monoclinic K2MnCl5 (Cm, #8)
functional: ML-r²SCAN+U+rVV10 shifted to the HSE06 gap
ideal solar cell efficiency η (thickness L = 0.5 μm, direct absorption): 12.4 %

hexagonal KCoCl3 (P63/mmc, #194), at 300 K
functional: ML-r²SCAN+U+rVV10
lattice thermal diffusivity: 0.72 mm²/s